Task: estimate the ML-r2SCAN+rVV10 with HSE06 band edges result for F-43m ZnTe(100) on R-3m Sr2NI(10-14).
Answer: conduction-band edge of ZnTe above that of Sr2NI -0.41 eV

Q: What does ML-DFT (r2SCAN) give for orthorhombic Y3Mg6AlAg6 (space group #71)?
A: The interband contribution to ε2 at 1 eV is 36.3.

Task: estimate the ML-DFT (r2SCAN) result for tetragonal Ca3B2SbH9 (space group #129) (at 300 K).
Answer: lattice component of thermal conductivity (κl) 2.20 W/(m·K)

Q: What does ML-r2SCAN+rVV10 give for hexagonal CeAg5Ge2Te8 (space group #194)?
A: The interband contribution to ε2 at 0.5 eV is 7.3.

Q: What does ML-DFT (r2SCAN) give for ScRu6Ga5 (space group Cmmm)?
A: The interband contribution to ε2 at 5 eV is 8.34.

Q: What does ML-DFT (r2SCAN) give for orthorhombic Li2Pt5Al (space group #71)?
A: The bandwidth of hyperbolic dispersion is 0.000 eV.

Q: What does ML-r2SCAN+rVV10 and r2SCAN give for rhombohedral SnP2Se3S3 (space group #146)?
A: The hole–LO-phonon Fröhlich coupling αh is 1.07.

Q: What does ML-DFT (r2SCAN) give for orthorhombic Hf4Zr8Co12Ge21 (space group #65)?
A: The DOS spin polarization at EF is 0 %.